Surrogate-model predictions

{"compound": "Pd(111) [Fm-3m]/ThNiSn(110) [F-43m]", "method": "ML-estimated r2SCAN+rVV10", "remark": "this method failed a lab check: work of separation", "work of separation [J/m²]": 3.8}
{"compound": "ZrNi3(10-10) [P6_3/mmc]/CuInS2(101) [I-42d]", "method": "ML-estimated r2SCAN+rVV10", "remark": "this method failed a lab check: work of separation", "work of separation [J/m²]": 2.4}
{"compound": "P63/mmc Ta2GaC(0001) on P63/mcm Zr5Si3(0001)", "method": "ML-estimated r2SCAN+rVV10", "work of separation [J/m²]": 4.6}
{"compound": "Y3Ge4(001) [Cmcm]/Cu2CdSiSe4(010) [Pmn2_1]", "method": "ML-estimated r2SCAN+rVV10", "remark": "this method failed a lab check: work of separation", "work of separation [J/m²]": 1}
{"compound": "Ti(10-11) [P6_3/mmc]/CoPt(101) [P4/mmm]", "method": "ML-estimated r2SCAN+rVV10", "work of separation [J/m²]": 5.1}
{"compound": "MoSi2(101) [I4/mmm]/Y4C5(100) [Pbam]", "method": "ML-estimated r2SCAN+rVV10", "work of separation [J/m²]": 2.1}
{"compound": "Cu(111) [Fm-3m]/CoGa(110) [Pm-3m]", "method": "ML-estimated r2SCAN+rVV10", "work of separation [J/m²]": 3.2}
{"compound": "Pm-3m ScPt3(100) on P4/nmm LaSF(001)", "method": "ML-estimated r2SCAN+rVV10", "remark": "this method failed a lab check: work of separation", "work of separation [J/m²]": 1.9}